# Neural-network predictions

Sr4P6O19 (space group P-1), O-site vacancy, at the allowed chemical potentials that minimize its formation energy by ML-r2SCAN with HSE06 band edges (remark: further charges may be stable) → formation energy with the Fermi level at midgap 1.22 eV
K2MnP2S6 (space group P21/c), P vacancy, in the growth that favours it most by ML-r2SCAN+rVV10 with HSE06 band edges (remark: further charges may be stable) → formation energy with the Fermi level at midgap 1.68 eV
Ba4In6O13 (space group Iba2), interstitial As by an ML model of the study of a defect (r2SCAN, against HSE06's band edges) (remark: further charges may be stable) → formation energy of the defect with the Fermi level at mid-gap, under growth conditions that favour it 1.75 eV
zinc silicon diphosphide (space group Pna21), P interstitial, at the allowed chemical potentials that minimize its formation energy by ML-r2SCAN with HSE06 band edges (remark: further charges may be stable) → formation energy with the Fermi level at midgap 3.26 eV
CdZnTe2 (space group Cm), Al incorporated on the Zn sublattice, at the allowed chemical potentials that minimize its formation energy by ML-r2SCAN+rVV10 with HSE06 band edges (remark: further charges may be stable) → formation energy with the Fermi level at midgap 0.08 eV
NaAgSc2O4 (space group P63/mmc), Tm incorporated on the Na sublattice, at the allowed chemical potentials that minimize its formation energy by ML-r2SCAN with HSE06 band edges (remark: further charges may be stable) → formation energy with the Fermi level at midgap 3.35 eV
AgCuZnSnTe4 (space group I-4), Mg incorporated on the Cu sublattice, at the allowed chemical potentials that minimize its formation energy by ML-r2SCAN+rVV10 with HSE06 band edges (remark: further charges may be stable) → formation energy with the Fermi level at midgap 0.49 eV
Er2HfS5 (space group Pnma), P on S's site, in the growth that favours it most by ML-r2SCAN with HSE06 band edges (remark: further charges may be stable) → formation energy with the Fermi level at midgap 1.27 eV
ZnS (space group P63mc), F on S's site, in the growth that favours it most by ML-r2SCAN with HSE06 band edges (remark: further charges may be stable) → formation energy with the Fermi level at midgap 1.01 eV
MgHg2S3 (space group Imm2), N on S's site, in the growth that favours it most by ML-r2SCAN+rVV10 with HSE06 band edges (remark: further charges may be stable) → formation energy with the Fermi level at midgap 3.73 eV
TmSiBO5 (space group P31), B on Si's site, in the growth that favours it most by ML-r2SCAN with HSE06 band edges (remark: further charges may be stable) → formation energy with the Fermi level at midgap -0.29 eV
BeGa2S4 (space group Fddd), Be-site vacancy, at the allowed chemical potentials that minimize its formation energy by ML-r2SCAN with HSE06 band edges (remark: further charges may be stable) → formation energy with the Fermi level at midgap 0.92 eV
BaNbAsO6 (space group P-31c), Nb-on-As antisite defect, at the allowed chemical potentials that minimize its formation energy by ML-r2SCAN with HSE06 band edges (remark: further charges may be stable) → formation energy with the Fermi level at midgap 0.38 eV
Ga3O3(PO4) (space group R3m), interstitial Cl, at the allowed chemical potentials that minimize its formation energy by ML-r2SCAN with HSE06 band edges (remark: further charges may be stable) → formation energy with the Fermi level at midgap 4.43 eV
defect spinel Zn2Ti3O8, Ga incorporated on the Ti sublattice by an ML model of the study of a defect (r2SCAN, against HSE06's band edges, with one trapped carrier's self-interaction removed) (remark: further charges may be stable) → formation energy of the defect with the Fermi level at mid-gap, under growth conditions that favour it 0.82 eV
MgGe2Se5 (space group P-1), Ge-on-Mg antisite defect, at the allowed chemical potentials that minimize its formation energy by ML-r2SCAN with HSE06 band edges (remark: further charges may be stable) → formation energy with the Fermi level at midgap 0.40 eV
Sc11VW12O48 (space group P2/m), W interstitial, at the allowed chemical potentials that minimize its formation energy by ML-r2SCAN with HSE06 band edges (remark: further charges may be stable) → formation energy with the Fermi level at midgap 3.57 eV
Mg3Te2Se (space group P1), Mg interstitial, at the allowed chemical potentials that minimize its formation energy by ML-r2SCAN with HSE06 band edges (remark: further charges may be stable) → formation energy with the Fermi level at midgap 0.59 eV
germanium(II) bromide (space group Fddd), Se incorporated on the Br sublattice by an ML model of the study of a defect (r2SCAN+rVV10, against HSE06's band edges, with one trapped carrier's self-interaction removed) (remark: further charges may be stable) → formation energy of the defect with the Fermi level at mid-gap, under growth conditions that favour it 0.12 eV
indium sesquiselenide (space group Cc), Zn incorporated on the In sublattice, at the allowed chemical potentials that minimize its formation energy by ML-r2SCAN+rVV10 with HSE06 band edges (remark: further charges may be stable) → formation energy with the Fermi level at midgap 0.50 eV
CdIn2SeS3 (space group Imm2), Cd-on-S antisite defect, at the allowed chemical potentials that minimize its formation energy by ML-r2SCAN with HSE06 band edges (remark: further charges may be stable) → formation energy with the Fermi level at midgap 0.70 eV
MgCdSe2 (space group Cm), Mg-on-Cd antisite defect, at the allowed chemical potentials that minimize its formation energy by ML-r2SCAN+rVV10 with HSE06 band edges (remark: further charges may be stable) → formation energy with the Fermi level at midgap -0.01 eV
Mg10Cd4SnTe16 (space group Pma2), interstitial C by an ML model of the study of a defect (r2SCAN+rVV10, against HSE06's band edges) (remark: further charges may be stable) → formation energy of the defect with the Fermi level at mid-gap, under growth conditions that favour it 4.63 eV
Ac4(Te2Se6)3 (space group P-1), Se-site vacancy, at the allowed chemical potentials that minimize its formation energy by ML-r2SCAN+rVV10 with HSE06 band edges (remark: further charges may be stable) → formation energy with the Fermi level at midgap 0.70 eV
yttrium(III) oxide (space group Ia-3), Zr incorporated on the Y sublattice, at the allowed chemical potentials that minimize its formation energy by ML-r2SCAN with HSE06 band edges (remark: further charges may be stable) → formation energy with the Fermi level at midgap -1.46 eV
SrMgSbF (space group P4/nmm), Zn incorporated on the Sb sublattice, at the allowed chemical potentials that minimize its formation energy by ML-r2SCAN with HSE06 band edges (remark: further charges may be stable) → formation energy with the Fermi level at midgap 1.60 eV
KY2CuSe4 (space group Cmcm), Y on Cu's site, in the growth that favours it most by ML-r2SCAN with HSE06 band edges (remark: further charges may be stable) → formation energy with the Fermi level at midgap 2.52 eV
BeSiAs2 (space group I-42d), Cr on Be's site, in the growth that favours it most by ML-r2SCAN with HSE06 band edges (remark: further charges may be stable) → formation energy with the Fermi level at midgap 1.43 eV
Bi12SnO20 (space group I23), Cr incorporated on the Bi sublattice by an ML model of the study of a defect (r2SCAN, against HSE06's band edges) (remark: further charges may be stable) → formation energy of the defect with the Fermi level at mid-gap, under growth conditions that favour it 1.64 eV
Li3Pb2USe6 (space group C2/m), interstitial H by an ML model of the study of a defect (r2SCAN+rVV10, against HSE06's band edges) (remark: further charges may be stable) → formation energy of the defect with the Fermi level at mid-gap, under growth conditions that favour it 1.33 eV
Y2Ir2S6 (space group P21/c), Ge incorporated on the S sublattice, at the allowed chemical potentials that minimize its formation energy by ML-r2SCAN+rVV10 with HSE06 band edges (remark: further charges may be stable) → formation energy with the Fermi level at midgap 2.17 eV
SiAs4Se8 (space group F-43m), P incorporated on the Si sublattice, at the allowed chemical potentials that minimize its formation energy by ML-r2SCAN+rVV10 with HSE06 band edges (remark: further charges may be stable) → formation energy with the Fermi level at midgap 0.36 eV